Estimates, from a fitted model

For each compound: ML-estimated band gap energy [eV]; ML-estimated thermal conductivity [W m⁻¹ K⁻¹]; ML-estimated melting point [K]
Tl$_2$Cr$_{0.9}$B$_{0.1}$AlSe$_4$, 1.29 0.460 1008
ZnSc$_2$S$_{3.9}$Se$_{0.1}$, 2.04 3.21 1732
Sr2V1.92Cr0.08Se3O15, 2.51 1.81 1086
EuPr$_{0.9}$Sb$_{0.1}$CuS$_3$, 1.75 1.10 1476
Rb$_2$KBiCl$_6$, 3.28 0.51 852
Ba$_2$P$_2$Se$_5$, 2.02 0.90 1111
Tm(CsTe)$_3$, 2.53 0.54 1140
RbCd$_2$GaS$_4$, 2.84 1.61 1271